Machine-learning estimates, not calculations

crystal; method; remark; work of separation W_sep [J/m2]
NbIr(101)/AlSb(110) interface; ML-predicted r2SCAN+rVV10; this method failed a lab check: work of separation; 2.2
ScSi(111)/hexagonal Co(0001) interface; ML-predicted r2SCAN+rVV10; -; 3.4
Ru(0001) bonded to zircon-structured ZrSiO4(101); ML-predicted r2SCAN+rVV10; this method failed a lab check: a work of adhesion's change between two substrates; 1.4
AgGaS2(101)/InGaN2(100) [wurtzite (11-20)] interface; ML-predicted r2SCAN+rVV10; -; 1.2
Cmcm BaPd(010) on P4/nmm PbClF(001); ML-predicted r2SCAN+rVV10; this method failed a lab check: work of separation; 0.4
Ca3BiN(100)/AlF3(01-12) interface; ML-predicted r2SCAN+rVV10; -; 1.5
I4/m Nb5Te4(110) on P63/mmc SrIn2P2(0001); ML-predicted r2SCAN+rVV10; this method failed a lab check: work of separation; 1
Pnma CoB(110) on I41/amd Mo2N(001); ML-predicted r2SCAN+rVV10; -; 4
Sb(0001) bonded to fluorite-structured PbF2(111); ML-predicted r2SCAN+rVV10; this method failed a lab check: a work of adhesion's change between two substrates; 0.3
SrMg(100)/Si(110) interface; ML-predicted r2SCAN+rVV10; this method failed a lab check: work of separation; 2.3
BaNb7O9(001)/CaAg(001) interface; ML-predicted r2SCAN+rVV10; -; 1.5
R-3m Ti5Al2C3(0001) on Fm-3m LaH2(111); ML-predicted r2SCAN+rVV10; -; 2.1
TiRu(111)/Na3As(0001) interface; ML-predicted r2SCAN+rVV10; this method failed a lab check: work of separation; 1.4
P63/mmc AuSn(10-11) on F-43m GaSb(100); ML-predicted r2SCAN+rVV10; this method failed a lab check: work of separation; 1.2
CoSn2(110)/Be2C(111) interface; ML-predicted r2SCAN+rVV10; this method failed a lab check: work of separation; 0.9
TaN(10-10) (P-62m)/Ba2TiSi2O8(100) interface; ML-predicted r2SCAN+rVV10; this method failed a lab check: work of separation; 1.9